Learned estimates of DFT results for real and hypothetical materials (not calculations):

When amorphous 87.6TiO₂·12.4P₂O₅ is calculated with ML-r2SCAN+rVV10 (remark: a learned potential made the glass), the material density is 3.47 g/cm3.
We ran ML-r²SCAN on Pt with La in solid solution (650 K) and found that its segregation free energy at grain boundaries (ΔF_seg) is -1.39 eV.
We ran ML-r²SCAN on the (01-11) surface of Cu2Al3 (space group P-3m1) and found that its electron work function is 4.36 eV.
We ran ML-r2SCAN+rVV10 with HSE06 band edges on the CuAlO₂(011̄2)/Ga(010) interface and found that its n-type Schottky barrier height is 1.73 eV.
We ran ML-r2SCAN+rVV10 on a neutral Sr vacancy in Sr8N5Cl (space group I-4) (Sr-rich) and found that its formation enthalpy is 2.90 eV.
When tetragonal Zn₃TaHf₄ (space group No. 123) is calculated with ML-r²SCAN, the bare plasma frequency ω_pl is 3.43 eV.
When Ti₃Pb on a-HfO₂ is calculated with ML-r²SCAN (remark: a learned potential made the glass; this method failed a lab check), the EWF is 3.62 eV.
When the point defect I_{O} in trigonal K₂TeO₃ (space group No. 147) (in the growth that favours it most) is calculated with ML-r2SCAN with HSE06 band edges (remark: further charges may be stable), the defect formation energy E^f for a mid-gap Fermi level is 2.30 eV.
We ran ML-r2SCAN with HSE06's shift on amorphous 48MgO·31BaO·21SnO₂ (remark: a learned potential made the glass; this method failed a lab check) and found that its estimated Tauc gap energy E_T is 3.62 eV.
We ran ML-r2SCAN+U and HSE06 on trigonal ScFeCaO₄ (space group No. 164) and found that its static ε_r is 14.3.
We ran ML-r²SCAN on Zn2Ir3 (space group Pmm2) and found that its bulk modulus B is 247 GPa.
When W₈₇Nb₁₀Zr₃ metallic glass is calculated with ML-r²SCAN (remark: a learned potential made the glass), the material density is 16.42 g/cm3.
We ran ML-r²SCAN on trigonal VTi₂Sc₅NaN₉ (space group No. 156) and found that its G-modulus is 136 GPa.
We ran ML-r2SCAN+rVV10 on a film of hexagonal AlB₂(0001) on PbFCl-type LaSF(001) (remark: this method failed a lab check) and found that its work per unit area to separate the interface into two free surfaces is 0.84 J m⁻².
When YNb2CuCr2 (space group Cmmm) is calculated with ML-r²SCAN, the room-temperature resistivity is 59 μΩ-cm.
When HfV on a-SiO₂ is calculated with ML-r²SCAN (remark: a learned potential made the glass; this method failed a lab check), the EWF is 3.66 eV.
When triclinic Mn₂Pb₇Si₆O₂₁ (space group No. 2) is calculated with ML-HSE, the ε_inf is 3.72.
When monoclinic PdTa₂Se₆ (space group No. 12) is calculated with ML-PBEsol+SOC, the room-temperature resistivity is 85 μΩ-cm.
We ran ML-r²SCAN on tetragonal Ga₂Ir₄CsGe₂ (space group No. 123) and found that its G-modulus is 39.0 GPa.
We ran ML-r²SCAN on SbRu on amorphous HfO2 (remark: a learned potential made the glass) and found that its rigid work of separation is 0.19 J m⁻².
When amorphous 65.8HfO₂·22.8Ta₂O₅·11.4Y₂O₃ is calculated with ML-r²SCAN (remark: a learned potential made the glass), the static relative permittivity ε_r is 19.2.
We ran ML-HSE on the point defect N_{O} in tetragonal La₂O₂Te (space group No. 139) (remark: further charges may be stable) and found that its transition level ε(−/0) measured from the VBM is 0.06 eV.
When a V₂B₃ contact on AlN(101̄0) is calculated with ML-r2SCAN with HSE06 band edges (remark: this method failed a lab check), the n-type Schottky barrier height is 2.68 eV.
We ran ML-r2SCAN with hybrid band edges on a-Si₀.₅Y₀.₅O₁.₅N₀.₁₇ on a 4H-SiC substrate (remark: a learned potential made the glass; this method failed a lab check) and found that its conduction band offset of Si₀.₅Y₀.₅O₁.₅N₀.₁₇ with respect to 4H-SiC is 1.51 eV.